Values estimated by a neural network for possibly hypothetical materials (not first-principles results)

Formula; Functional; Remark; n-type SBH [eV]
β-Ga2O3(100) covered by Ti3Au; ML-r2SCAN with HSE06 band edges; this method failed a lab check; 0.04
diamond(110) covered by RuB2; ML-r2SCAN with HSE06 band edges; this method failed a lab check; 4.54
diamond(111) covered by MoB; ML-r2SCAN with HSE06 band edges; this method failed a lab check; 4.47
AlGaN2(000-1) covered by CoGa3; ML-r2SCAN with HSE06 band edges; this method failed a lab check; 1.86
Si(001) covered by ScPd2Ga, with segregated Er; ML-r2SCAN with HSE06 band edges; "this method failed a lab check; 4f levels left out"; 0.31
AlN(0001) covered by TaSn2; ML-r2SCAN with HSE06 band edges; this method failed a lab check; 1.87
AlN(10-10) covered by Yb; ML-r2SCAN with HSE06 band edges; this method failed a lab check; 2.51
WRh3 on AlN(10-10); ML-r2SCAN with HSE06 band edges; this method failed a lab check; 3.04